# Properties predicted by machine learning

formula; symmetry; method; estimated band gap [eV]
Tl₃CdBr₅; C2/m; ML-r2SCAN+rVV10; 2.71